Source of all values: a machine-learned model estimating the named method's output, not calculations or measurements. Some random noise has been added.

We report the ML-HSE06 hybrid DFT binding energy (positive if they attract) (between neutral defects) for Cu on Ge's site next to H on Ge's site in diamond-cubic Ge (Fd-3m) as about 0.8 eV.
In ML-HSE06 hybrid DFT, the binding energy (positive if they attract) (between neutral defects) associated with a zinc–iron defect pair (Znᵢ–Feᵢ) in zinc-blende Si₀.₅Ge₀.₅ (ordered alloy) is 0.9 eV.
ML-HSE06 hybrid DFT predicts the incremental interstitial binding energy for the vacancy-dopant cluster Al3V in diamond cubic Si (Fd-3m) with interstitial lithium attached (remark: all defects neutral) to be 1.00 eV.
The table lists the ML-HSE06 hybrid DFT interstitial detachment energy (cost of moving the added interstitial far from the cluster, all species neutral) for the TeV cluster in diamond cubic Si (Fd-3m) after capturing a single hydrogen interstitial as 2.3 eV.
The binding energy of the complex for neutral defects (isolated defects minus complex) obtained with ML-HSE06 hybrid DFT for a Si vacancy complexed with vanadium at the Si position in zinc blende Si0.5Ge0.5 (F-43m, long-range-ordered alloy) is about 2.0 eV.
In the case of the vacancy-centred C4V cluster in diamond-cubic Ge (Fd-3m) with the B_i defect attached, the trap binding energy (last interstitial only, all species neutral, positive if trapped) from ML-HSE06 hybrid DFT is about 3.5 eV.
The binding energy for neutral defects (energy cost of separating the pair) for B on Ge's site next to Co on Ge's site in diamond-cubic Ge (Fd-3m), according to ML-HSE06 hybrid DFT, is about -0.1 eV.
The predicted interstitial detachment energy (cost of moving the added interstitial far from the cluster, all species neutral) for the tantalum interstitial attached to a dopant-vacancy complex of composition TeV in diamond-cubic Ge (Fd-3m), using ML-HSE06 hybrid DFT, is 2.6 eV.
Checked the ML-HSE06 hybrid DFT incremental binding energy (separate cluster and interstitial minus the combined complex, all neutral) for the vacancy-dopant cluster C3V in Ge after capturing interstitial carbon and got 4.6 eV.
The ML-HSE06 hybrid DFT result for the sequential binding energy (energy with which the preformed neutral cluster holds one further neutral interstitial) of a vacancy decorated with four P on adjacent substitutional sites in diamond cubic Si with one tantalum atom in an interstitial position attached is about 1.68 eV.
The value we adopt for the ML-HSE06 hybrid DFT interstitial binding energy (relative to the existing neutral cluster and a distant neutral interstitial, positive if bound) of the defect in Si-I made by adding the sulfur interstitial to a vacancy whose nearest neighbours include three In is 4.60 eV.
Entry for P on Si's site next to W on Ge's site in zinc-blende SiGe (F-43m, an ordered alloy): ML-HSE06 hybrid DFT E_bind (isolated defects minus complex) for neutral pair from neutral constituents = 1.5 eV.
The ML-HSE06 hybrid DFT prediction for the binding energy (positive if they attract) (between neutral defects) of the niobium-sulfur pair (Nb_{i}–S_{Si}) in diamond cubic silicon (No. 227) is 1.5 eV.
ML-HSE06 hybrid DFT trap binding energy (last interstitial only, all species neutral, positive if trapped) for vanadium at an interstitial site attached to a complex of one vacancy and four Sb on adjoining lattice sites in Ge: 1.8 eV.
If you need the capture energy (drop in energy on adding one neutral interstitial to the neutral cluster) for the hydrogen interstitial held at a cluster of one Bi substituted next to a vacancy in α-germanium, ML-HSE06 hybrid DFT gives about 1.7 eV.
For Br on Ge's site next to interstitial Ru in diamond-cubic Ge (Fd-3m), the binding energy (positive if they attract) (between neutral defects) at the ML-HSE06 hybrid DFT level of theory is 2.0 eV.
For the Mo$_{Si}$-Sc$_{i}$ complex in diamond cubic silicon (Fd$\bar{3}$m), the binding energy of the complex for neutral defects (energy released on pairing) at the ML-HSE06 hybrid DFT level of theory is 2.08 eV.
Method: ML-HSE06 hybrid DFT; property: E_bind (neutral pair from neutral constituents, > 0 is attractive); structure: a Ga substitutional next to a Sb substitutional in diamond-cubic germanium; value: 1.17 eV.
